Predictions of a model fitted to DFT for real and hypothetical materials:

With ML-r2SCAN and r2SCAN+rVV10, we obtain for tetragonal In2SnTe (I-42d) a static dielectric constant ε_0 of 18.8.